Estimates for ideal, clean interfaces

ML-estimated r²SCAN+rVV10 run on RbN₃(101) grown on LuVO₄(110) finished: work per unit area to separate the interface into two free surfaces = 0.61 J/m^2
ML-estimated r²SCAN+rVV10 run on HfTe₂(0001) grown on RbDyO₂(101̄1) (remark: this method failed a lab check: work of separation) finished: work per unit area to separate the interface into two free surfaces = 0.32 J/m^2